Approximate values: calculated results with some random noise added.

In approximate DFT-HSE06, the transition level ε(2+/+) measured down from the CBM associated with La on Hf's site next to Sr on Hf's site in HfZrO4 (Pc, an ordered alloy) (remark: the host may rearrange around La_Hf–Sr_Hf(+2); the host may rearrange around La_Hf–Sr_Hf(+1)) is 5.1 eV.
As for Cd migration by the vacancy mechanism in MgO (Fm-3m, rock-salt, on Mg's site, paired with a vacancy of Mg, charge -2), the E_mig for 3D diffusion with approximate DFT-HSE06 comes out at 1.76 eV.
Evaluating the Ev(Ba2ZnBi2) - Ev(TbN) for the orthorhombic Ba2ZnBi2(010)/cubic TbN(100) heterojunction (remark: 4f levels left out) with approximate r²SCAN+rVV10 with HSE06 band edges gives about 1.1 eV.
Here the Ec(RaF2) - Ec(CdAs2) for the cubic RaF2(111)/tetragonal CdAs2(100) heterojunction is given by approximate r²SCAN+rVV10 with HSE06 band edges as about 3.76 eV.
Turning to the C–Zr complex (C_O–Zr_In) in bixbyite indium oxide (Ia-3), the approximate DFT-HSE06 metastable transition level ε(4+/3+) measured from the VBM amounts to 2.0 eV.
For vacancy-assisted diffusion of substitutional S on O sites in polar orthorhombic hafnium oxide (Pca21, charge state +2), approximate DFT-r2SCAN gives the migration barrier along [0 0 1] as 1.1 eV.
Approximate r²SCAN+rVV10 with HSE06 band edges puts the Ec(KLaO2) - Ec(MoS2) for the rhombohedral KLaO2(0001)/hexagonal MoS2(0001) heterojunction at about 4.6 eV.
Method: approximate DFT-HSE06; property: E_mig for 3D diffusion; structure: diffusion of interstitial Cr in bixbyite scandium oxide (Ia-3, charge state +3, unpaired electrons: 3) (remark: r2SCAN's barrier changed by -0.40 eV from the smaller supercell to the larger, so it may not be converged in the cell's size); value: 2.5 eV.
In approximate DFT-HSE06, the transition level ε(0/−) measured down from the CBM associated with the O–F complex (O_F–F_i) in calcium fluoride (Fm-3m) is 5.7 eV.
